Estimated by a model fitted to DFT

According to ML-predicted HSE06, a defect pair of substitutional Mg on the Hf site and interstitial K in baddeleyite-type hafnium(IV) oxide has a binding energy (positive if they attract) (Fermi level at the host's own trapped hole's level) of 0.19 eV.

According to ML-HSE06, Zn on Zr's site next to interstitial O in monoclinic ZrO2 [P21/c] has a binding energy (positive if they attract) (Zn_Zr(0) + O_i(+1) → Zn_Zr–O_i(+1)) of 1.42 eV.

At the ML-estimated HSE06 level, a defect pair of substitutional P on the Si site and interstitial Mn in 3C-carborundum [F-43m] shows a binding energy (positive if they attract) (P_Si(+1) + Mn_i(+1) → P_Si–Mn_i(+2)) of -0.3 eV.

At the ML-HSE06 level, a defect pair of substitutional Ga on the Al site and substitutional Si on the N site in aluminium nitride shows a binding energy (positive if they attract) (between neutral defects) of 0.33 eV.

According to estimated HSE06, N on O's site next to Se on O's site in θ-Al2O3 [C2/m] has a binding energy (positive if they attract) (N_O(+1) + Se_O(+1) → N_O–Se_O(+2)) of 1.53 eV.

According to ML-estimated HSE06, a defect pair of a Si interstitial and a Si interstitial in elemental silicon has a binding energy (positive if they attract) (Fermi level at mid-gap) of 3.29 eV.

According to estimated HSE06, a defect pair of substitutional Nb on the Ga site and substitutional W on the Ga site in gallium mononitride has a binding energy (positive if they attract) (Nb_Ga(0) + W_Ga(0) → Nb_Ga–W_Ga(0)) of 0.67 eV.